Surrogate-model predictions

At the ML-estimated r2SCAN+rVV10 level, tetragonal zirconia(101) covered by fcc nickel(111) (remark: this method failed a lab check: work of separation) shows a separation work of 1.52 J m-2. At the ML-estimated r2SCAN+rVV10 level, I41md NbP(001) on Pbca HfO2(010) (remark: this method failed a lab check: work of separation) shows a separation work of 3.07 J m-2.